Machine-learning estimates, not calculations

monoclinic hafnium dioxide, vanadium in an interstitial position next to a niobium atom occupying a hafnium lattice site
functional: surrogate hybrid DFT (HSE06)
remark: shallow levels aren't counted
charge-state transition level (+/0) referenced to the VBM: 3.88 eV